Estimates, from a fitted model

By comparison, the ML-estimated volume per atom of MgH6C4O6 is 9.30 Å³.
% SbS₂: ML-estimated band gap energy = 1.68 eV